Estimates for ideal, clean interfaces

compound & functional & remark & work of separation [J/m2] \\
\hline
LuRh$_{2}$(110) on ScAl$_{3}$(110) & ML-predicted r2SCAN+rVV10 & - & 4.66 \\
SrGa$_{2}$Te$_{4}$(010) on RuSb$_{2}$(010) & ML-predicted r2SCAN+rVV10 & - & 0.43 \\
HgPo(100) on TlInTe$_{2}$(110) & ML-predicted r2SCAN+rVV10 & this method failed a lab check: work of separation & 0.6 \\
ScGe(001) on RbF(100) & ML-predicted r2SCAN+rVV10 & this method failed a lab check: work of separation & 0.71 \\
Pm-3m YZn(111) on Fd-3m LuIr2(111) & ML-predicted r2SCAN+rVV10 & - & 4.83 \\
Nb$_{3}$Al$_{2}$C(110) on InGaP$_{2}$(100) [zincblende (110)] & ML-predicted r2SCAN+rVV10 & this method failed a lab check: work of separation & 2.12 \\
Sn(100)/TaB(101) interface & ML-predicted r2SCAN+rVV10 & this method has passed no lab check, and failed one on pairs that react & 2.19 \\
PtSn$_{2}$(110) on SiC$_{2}$N$_{4}$(100) & ML-predicted r2SCAN+rVV10 & this method failed a lab check: work of separation & 0.59 \\
PtSb(10$\bar{1}$0) on CuS(0001) & ML-predicted r2SCAN+rVV10 & - & 0.93 \\
CoSi$_{2}$(110) on Cu$_{2}$SnS$_{3}$(010) & ML-predicted r2SCAN+rVV10 & this method failed a lab check: work of separation & 1.99 \\
K(111) on TaTe$_{2}$(20$\bar{1}$) & ML-predicted r2SCAN+rVV10 & - & 0.96 \\
Fm-3m Co2FeAl(110) on Pnma LaCrO3(001) & ML-predicted r2SCAN+rVV10 & this method failed a lab check: work of separation & 1.49 \\
P63/mmc Ru(0001) on Im-3m Ta(111) & ML-predicted r2SCAN+rVV10 & - & 5.07 \\
BaSnO$_{3}$(100) on DyNiSb(100) & ML-predicted r2SCAN+rVV10 & - & 2.24 \\
Nb$_{5}$Ge$_{3}$(110) on cubic La(110) & ML-predicted r2SCAN+rVV10 & - & 2.83 \\
tetragonal HfO$_{2}$(100) on BeS(100) & ML-predicted r2SCAN+rVV10 & - & 1.59 \\